ML-r2SCAN+rVV10 predicts that a Mo (110)/rhenium trioxide-type ReO₃ (110) stack (remark: this method failed a lab check) has a W_sep of 2.9 J/m².

ML-HSE06 gives Fr₂GePbCl₆ [C2/m] a high-frequency dielectric constant ε∞ of 4.0.

ML-r2SCAN+rVV10 with HSE06 band edges predicts that monolayer GeS on Pt(111) (remark: this method failed a lab check) has an electron injection barrier of 1.2 eV.

ML-PBEsol gives Mo₂NbB₆ [P6/mmm] a ρ(300 K) of 12 μΩ cm.

ML-r²SCAN predicts that Hf₃Ti₃Al₄Ga₃Ni₃ [I4] has a ρ(300 K) of 81 μΩ cm.

ML-r2SCAN+rVV10 predicts that ML arsenene contacted by VTe₂ has an unrelaxed work of separation W_sep of 0.3 J/m².

ML-r²SCAN predicts that Ca₂La₇CoPd₃ [P3m1] has a predicted band gap of 0.0 eV.

ML-r2SCAN with HSE06 band edges gives the Ti₂Ga/CdTe (110) interface (remark: this method failed a lab check) an electron injection barrier of -0.1 eV.

ML-r2SCAN+rVV10 gives amorphous Ag72Ga10S9Si9 oxide (remark: a learned potential made the glass) an elastic modulus (E) of 59 GPa.

ML-r²SCAN gives MgZnTeS [P3m1] an ε(0) of 8.

ML-r2SCAN+U and HSE06 gives Sr3AlNbO7 [I4mm] an ε(0) of 30.

an ML model of the study of a defect (r2SCAN+rVV10, against HSE06's band edges) predicts that As on Se's site in In2Se5 [C2/m] (remark: further charges may be stable) has a ΔEf of the defect at midgap under optimal growth conditions for its formation of 0.7 eV.

ML-r²SCAN gives ZrAl₄Cu₁₉Si₃ [Immm] a G of 67 GPa.

ML-r²SCAN gives FePt8 [I4/mmm] a G of 87 GPa.

ML-HSE06 predicts that an aluminum atom occupying a tin lattice site in Cs₂SnSe₃ [Cc] (remark: further charges may be stable) has a trap level Et − Ev (0/−1) of 0.9 eV.

ML-HSE06 gives the (111) surface of Ga2CrF8 [C2/m] (from the bulk band edges) an IP of 6.4 eV.

an ML model of a dielectric-dependent hybrid + spin-orbit coupling predicts that the interface of CaSnO₃ with La₀.₅Y₀.₅Al₀.₇₅Lu₀.₂₅O₃ grown on SrTiO₃(001) (remark: this method failed a lab check) has a VBO (CaSnO₃ relative to La₀.₅Y₀.₅Al₀.₇₅Lu₀.₂₅O₃) of -1.0 eV.

ML-r²SCAN predicts that amorphous As₃₉Sb₁₈Te₂₃S₂₀ (remark: a learned potential made the glass) has an ε(0) of 23.

ML-r2SCAN+rVV10 predicts that a Hf (0001)/fluorite-type CeO₂ (111) stack (remark: this method failed a lab check) has a W_sep of 3.1 J/m².

ML-r²SCAN predicts that the Ni–S antisite pair in Ni₆SiS₂ [I4mm] (charge: 0) has a formation energy of a close antisite pair of 3.0 eV.

ML-r²SCAN predicts that YCuP₂ [Fmm2] has a predicted band gap of 0.0 eV.

ML-r2SCAN+rVV10 predicts that amorphous Si56Al34B10 oxide (remark: a learned potential made the glass) has an energy of formation of -3.0 eV/atom.

ML-DD-RSH-CAM predicts that an yttrium atom occupying a sodium lattice site in RbNa₂BO₃ [Pmmn] (remark: further charges may be stable) has a trap level Et − Ev (+1/0) of 6.9 eV.

ML-HSE06 + spin-orbit coupling gives the interface of In₀.₆₂₅Ga₀.₃₇₅As₀.₅₆₂₅P₀.₄₃₇₅ with In₀.₁₈₇₅Al₀.₇₅Ga₀.₀₆₂₅As₀.₂₅Sb₀.₇₅ grown on InP(001) (remark: this method failed a lab check) a CBO (In₀.₁₈₇₅Al₀.₇₅Ga₀.₀₆₂₅As₀.₂₅Sb₀.₇₅ relative to In₀.₆₂₅Ga₀.₃₇₅As₀.₅₆₂₅P₀.₄₃₇₅) of 0.8 eV.